Machine-learning estimates, not calculations

## cubic AlAs, nearest-neighbor pair of substitutional Ta on the Al sublattice and Si substituting for Al
estimated HSE06 results
remark: shallow levels aren't counted
+1/0 charge-state transition energy above the VBM: 2.07 eV

## monoclinic HfO2, N_O–V_O complex in the +1 charge state
surrogate HSE06 results
energy barrier for diffusion (excluding formation): 2.31 eV